Calculated results with some random noise added

| crystal | system | theory | complex binding energy, Ge_Si(0) + Mg_Si(+1) → Ge_Si–Mg_Si(+1) [eV] |
|---|---|---|---|
| 4H-SiC | Ge on Si's site next to Mg on Si's site | approximate HSE06 | -0.23 |